Rough figures, taken from calculations and perturbed at random

We ran approximate HSE06 on the nearest-neighbour configuration of C substituting for O and a single Mg atom replacing Al in α-Al2O3 and found that its complex binding energy with E_F at mid-gap is -0.34 eV.

When In in place of one Hf atom next to Ta at a Hf site in monoclinic HfO2 in P21/c is calculated with approximate HSE06, the energy gain upon In_Hf(0) + Ta_Hf(+1) → In_Hf–Ta_Hf(+1) is -0.16 eV.

We ran approximate HSE06 on one Al atom in place of a host Y atom immediately neighbouring the F-on-O substitution in C-type Y2O3 and found that its transition level above valence band (+2/+1) is 0.68 eV.

We ran approximate hybrid DFT (HSE06) on a complex of a P-on-Si substitution and a vanadium-on-Si substitution in 4H-SiC in P6_3mc and found that its donor level (0/+) above E_v is 1.44 eV.

When a Li_i interstitial beside substitutional Ag on the Zn sublattice in zincite (ZnO) is calculated with approximate HSE06, the binding energy, neutral complex from neutral partners is 2.49 eV.

When selenium hopping via vacancies in GaAs in F-43m (zinc-blende, on As's site, paired with a vacancy of As, charge +2) is calculated with approximate r2SCAN (remark: The guest and the vacancy have formal charges of one sign, so they may repel, and be kept together only by the definition), the long-range migration barrier (in all three dimensions) is 2.79 eV.

We ran approximate HSE06 on an Al_Zr substitution next to a missing O atom in Hf0.5Zr0.5O2 in hafnia's polar orthorhombic form, with Hf and Zr in alternate (001) planes and found that its thermodynamic charge transition level (-1/-3) from the valence band is 6.18 eV.

When substitutional Li on the Ga site immediately neighbouring Zn occupying one Ga site in β-Ga2O3 is calculated with approximate HSE06, the pair binding energy (Li_Ga(-2) + Zn_Ga(-1) → Li_Ga–Zn_Ga(-3)) is -1.04 eV.

When interstitial Mn carrying total charge +2 in Sc2O3 in Ia-3 (bixbyite, unpaired electrons: 5) is calculated with approximate r2SCAN, the migration barrier (in all three dimensions) is 0.9 eV.

We ran approximate HSE06 on the first-neighbour pair formed by substitutional Cl on the S site and the W monovacancy in bulk 2H-WS2 and found that its binding energy for E_F pinned at mid-gap is 2.03 eV.

When a nitrogen atom occupying an oxygen site paired with a tin atom occupying a gallium site in crystalline InGaZnO4, with Ga and Zn ordered in rows is calculated with approximate HSE06, the ε(+1/0) − E_V is 1.24 eV.

We ran approximate HSE06 on B on Si's site in hafnon, HfSiO4 and found that its ε(0/-1) measured down from the conduction band edge is 5.84 eV.

When the nearest-neighbour pair of C on the Ga sublattice and the Li_Ga substitutional defect in hexagonal GaN is calculated with approximate HSE06, the binding energy in the neutral charge state is 4.4 eV.

When Fe in interstitial configuration with charge 0 in Si in Fd-3m (diamond-cubic, unpaired electrons: 2) is calculated with approximate r2SCAN, the migration enthalpy (in all three dimensions) is 0.77 eV.

When Ga on Ge's site next to N on Ge's site in diamond-cubic Ge in Fd-3m is calculated with approximate HSE06, the binding energy for all-neutral constituents is 0.83 eV.

We ran approximate HSE06 on the nearest-neighbour configuration of a single Ge vacancy and a vacancy on the O sublattice in rutile GeO2 (remark: the host may rearrange around v_Ge–v_O(+1); v_Ge–v_O can rearrange into a lower defect; the host may rearrange around v_Ge(-1); v_Ge can rearrange into a lower defect) and found that its binding energy (positive if they attract) (v_Ge(-1) + v_O(+2) → v_Ge–v_O(+1)) is 3.36 eV.

When the nearest-neighbour configuration of the P-on-Si substitution and a single Hf atom replacing Si in beta-Si3N4 is calculated with approximate HSE06 (remark: some electrons of Hf_Si(-2) may be the host's own), the binding energy (positive if they attract) (Hf_Si(-2) + P_Si(-1) → Hf_Si–P_Si(-3)) is 1.39 eV.

When interstitial Be atoms carrying total charge +2 in rhombohedral YOF is calculated with approximate r2SCAN, the migration barrier (within the (0 0 1) plane) is 0.8 eV.

When zinc substituting for tin in rutile SnO2 is calculated with approximate HSE06, the ε(-1/-2) above the valence band maximum is 1.53 eV.

We ran approximate r2SCAN on interstitially diffusing Pd [+2] in In2O3 (bixbyite, unpaired electrons: 2) (remark: The lowest form's or the saddle's largest moves, in the smaller cell and then in HSE06, add up to over 0.8 Å, so HSE06's value is less sure; If the spin changes on the way, to 0 unpaired electrons, the barrier in r2SCAN could be as low as 1.35 eV; If the spin changes on the way, to 0 unpaired electrons, the barrier in HSE06 could be as low as 1.25 eV) and found that its long-range migration barrier (in all three dimensions) is 1.21 eV.

When vacancy-assisted Ti on B sites (with V_B) in the -2 charge state in BAs in F-43m (zinc-blende) is calculated with approximate r2SCAN (remark: In r2SCAN, at the lowest form, the triplet lies only +0.22 eV from the closed shell before it relaxes, and it has a path only in the smaller cell), the migration enthalpy (in all three dimensions) is 3.62 eV.

We ran approximate HSE06 on one O atom in place of a host N atom directly beside the C_B substitutional defect in h-BN and found that its position of the 0/-1 level above the VBM is 4.71 eV.

We ran approximate r2SCAN on mobile interstitial Zn in charge state +2 in bulk 2H-MoS2 and found that its migration enthalpy (within the (0 0 1) plane) is 0.52 eV.

We ran approximate HSE06 on F replacing an O atom beside Ca in place of one Zr atom in monoclinic ZrO2 (remark: the host may rearrange around Ca_Zr–F_O(+1); the host may rearrange around Ca_Zr(0)) and found that its energy gain upon Ca_Zr(0) + F_O(+1) → Ca_Zr–F_O(+1) is 0.78 eV.

We ran approximate HSE06 on P substituting for Si beside a La atom occupying a Zr site in zircon, ZrSiO4 and found that its charge-conserving binding energy for La_Zr(0) + P_Si(+1) → La_Zr–P_Si(+1) is -0.15 eV.

We ran approximate HSE06 on an As_Si substitution next to Mg replacing a Si atom in α-quartz SiO2 (remark: the host may rearrange around As_Si–Mg_Si(+2); the host may rearrange around Mg_Si(+1); a lower state of Mg_Si(+1) may be missing) and found that its binding energy of the +2 complex is 0.36 eV.

We ran approximate HSE06 on the Be_Al-Ti_Al pair in wurtzite AlN and found that its transition level above valence band (-1/-2) is 5.44 eV.

We ran approximate HSE06 on a complex of substitutional Ga on the Mg sublattice and a vacancy on the Mg site in MgO in Fm-3m and found that its complex binding energy, Ga_Mg(+1) + v_Mg(0) → Ga_Mg–v_Mg(+1) is 0.68 eV.

We ran approximate HSE06 on the Mg_In-Mg_In pair in zinc-blende InP (remark: the host may rearrange around Mg_In–Mg_In(0)) and found that its binding energy (positive if they attract) (Mg_In(-1) + Mg_In(-1) + 2 h⁺ → Mg_In–Mg_In(0)) is 0.11 eV.

When Ni in interstitial configuration, q = 0 in LiTaO3 in R3c (rhombohedral) is calculated with approximate HSE06, the energy barrier for diffusion (excluding formation) (within the (0 0 1) plane) is 0.61 eV.